Estimates for ideal, clean interfaces

formula, theory, remark, W_sep [J/m2]
AlAs(110) on RbAu(110), surrogate r²SCAN+rVV10, -, 0.81
Zr₂Ni(101) on TaRu(111), surrogate r²SCAN+rVV10, -, 4.61
Pm-3m FeCo(110) on F-43m LiZnN(110), surrogate r²SCAN+rVV10, this method failed a lab check: work of separation, 2.49
LiPb(01-12) on ScB₂(10-11), surrogate r²SCAN+rVV10, -, 1.67